Output of a DFT surrogate for real and hypothetical materials

| crystal | symmetry | case | theory | remark | result |
|---|---|---|---|---|---|
| Al3Co4Se(116) surface | I4/mmm, #139 | - | ML-r2SCAN | - | surface energy per unit area 1.33 J/m^2 |
| AsCa3Mg3P3 | Cm, #8 | - | ML-HSE06 | - | high-frequency dielectric constant 7.17 |
| NbO12P3Zr | R3c, #161 | - | ML-r2SCAN | - | average linear thermal expansivity at room temperature 1.4 10⁻⁶/K |
| Ce2Pt2In | P4/mbm | (111) surface | ML-r2SCAN | - | adsorption energy of NH3 calculated with the r²SCAN functional -0.78 eV |
| ScZr3 | Pmmn, #59 | - | ML-PBEsol | - | ΔHf -0.01 eV atom⁻¹ |
| amorphous 58.7Al2O3·13.8Y2O3·11La2O3·16.5SiO2 | - | - | ML-r2SCAN | a learned potential made the glass | E_form -3.30 eV atom⁻¹ |
| YSc6FeTe | Cmmm | - | ML-r2SCAN+rVV10 | - | plasma frequency ωp 1.71 eV |
| stack of two ZrAsSe monolayers | - | - | ML-r2SCAN+rVV10 | this method failed a lab check | ideal work of separation 0.409 J/m^2 |